Within ML-r2SCAN+rVV10, Bi2Se3O10(110) covered by BaHI(001) (remark: this method failed a lab check) is found to have a work of separation of 0.20 J/m².
Si(111) covered by CaCd2P2(10-11) was studied in ML-r2SCAN+rVV10 (remark: this method failed a lab check), where its work of separation equals 1.47 J/m².
Within ML-r2SCAN+rVV10, WSi2(101) covered by Y3Ge4(001), fit 4 (remark: this method failed a lab check) is found to have a work of separation of 2.33 J/m².
Within ML-r2SCAN+rVV10, Cs2PtCl6(110) covered by β-W(110) (remark: this method failed a lab check) is found to have a work of separation of 1.54 J/m².
Within ML-r2SCAN+rVV10, BaSnF6(01-12) covered by AlInAs2(100) [zincblende (110)] (remark: this method failed a lab check) is found to have a work of separation of 0.77 J/m².
Within ML-r2SCAN+rVV10, P4/nmm PrOBr(001) on Fd-3m SrPd2(111) (remark: this method failed a lab check) is found to have a work of separation of 0.57 J/m².
Within ML-r2SCAN+rVV10, GaSb(110) covered by Y2SiO5(20-1) (remark: this method failed a lab check) is found to have a work of separation of 0.62 J/m².
Within ML-r2SCAN+rVV10, CsN3(100) covered by MgO(100) (remark: this method failed a lab check) is found to have a work of separation of 0.37 J/m².
Within ML-r2SCAN+rVV10, Fm-3m HoTe(100) on P63/mmc Zr3Al3C5(0001) (remark: this method failed a lab check) is found to have a work of separation of 1.48 J/m².
LaTe(100) covered by cubic SrZrO3(100) was studied in ML-r2SCAN+rVV10 (remark: this method failed a lab check), where its work of separation equals 1.25 J/m².
Within ML-r2SCAN+rVV10, I4/mmm In(101) on I-42d CaGeN2(001) (remark: this method failed a lab check) is found to have a work of separation of 1.60 J/m².
Within ML-r2SCAN+rVV10, YIr2(110) covered by BaMg2Bi2(0001) (remark: this method failed a lab check) is found to have a work of separation of 2.44 J/m².
Within ML-r2SCAN+rVV10, NdPt2(111) covered by TiAl3(001) (remark: this method failed a lab check) is found to have a work of separation of 3.56 J/m².
Within ML-r2SCAN+rVV10, Fm-3m Al(111) on Pm-3m BaSnO3(110), fit 2 (remark: this method failed a lab check) is found to have a work of separation of 2.02 J/m².
HgSe(110) [F-43m] covered by SrS(100) was studied in ML-r2SCAN+rVV10 (remark: this method failed a lab check), where its work of separation equals 0.44 J/m².
CdTe(110) covered by CsF(110) was studied in ML-r2SCAN+rVV10 (remark: this method failed a lab check), where its work of separation equals 0.38 J/m².
Within ML-r2SCAN+rVV10, Pm-3m HoRh(110) on Pm-3m LiTl(100) (remark: this method failed a lab check) is found to have a work of separation of 1.92 J/m².
Bi2O2Te(103) covered by La2O2S(0001) was studied in ML-r2SCAN+rVV10 (remark: this method failed a lab check), where its work of separation equals 0.76 J/m².
LaOBr(001) covered by BAs(110) was studied in ML-r2SCAN+rVV10 (remark: this method failed a lab check), where its work of separation equals 0.17 J/m².
AlAs(110) covered by Ti8C5(01-15) was studied in ML-r2SCAN+rVV10 (remark: this method failed a lab check), where its work of separation equals 2.07 J/m².
I41/amd Mg2NF(001) on F-43m ZnSe(110) was studied in ML-r2SCAN+rVV10 (remark: this method failed a lab check), where its work of separation equals 0.55 J/m².
Within ML-r2SCAN+rVV10, Fm-3m Al(110) on Pm-3m SrTl(100) (remark: this method failed a lab check) is found to have a work of separation of 1.60 J/m².
Within ML-r2SCAN+rVV10, BaO2H2(10-1) covered by Na(111) (remark: this method failed a lab check) is found to have a work of separation of 0.43 J/m².
Ca3PN(110) covered by TiAl(101) was studied in ML-r2SCAN+rVV10 (remark: this method failed a lab check), where its work of separation equals 1.06 J/m².
Within ML-r2SCAN+rVV10, V3B4(001) covered by Hf2S(0001) (remark: this method failed a lab check) is found to have a work of separation of 4.46 J/m².
Within ML-r2SCAN+rVV10, Ir(111) covered by BaSe(100) (remark: this method failed a lab check) is found to have a work of separation of 1.41 J/m².
P63/mmc V2GaC(0001) on P212121 BaSiO3(001) was studied in ML-r2SCAN+rVV10 (remark: this method failed a lab check), where its work of separation equals 0.99 J/m².
Within ML-r2SCAN+rVV10, Mg4Ta2O9(0001) covered by SnS(100) (remark: this method failed a lab check) is found to have a work of separation of 0.55 J/m².
Within ML-r2SCAN+rVV10, Fm-3m NdN(100) on Pnma SrHfO3(010) (remark: this method failed a lab check) is found to have a work of separation of 2.17 J/m².
Within ML-r2SCAN+rVV10, KNbO3(010) covered by Nb2B3(010) (remark: this method failed a lab check) is found to have a work of separation of 1.98 J/m².
Within ML-r2SCAN+rVV10, TaSi2(10-10) covered by NaBr(100) (remark: this method failed a lab check) is found to have a work of separation of 0.75 J/m².
Within ML-r2SCAN+rVV10, I4/mcm CsN3(112) on Fm-3m BaS(100) (remark: this method failed a lab check) is found to have a work of separation of 0.40 J/m².